These calculated values have been blurred a little, so none is exact

Q: What does approximate DFT-HSE06 give for the Ta-S pair (Ta_Hf–S_O) in monoclinic HfO2 in P2_1/c (remark: some electrons of S_O–Ta_Hf(-2) may be the host's own; a level of S_O–Ta_Hf may be missing)?
A: The binding energy (positive if they attract) (S_O(-1) + Ta_Hf(-1) → S_O–Ta_Hf(-2)) is 1.08 eV.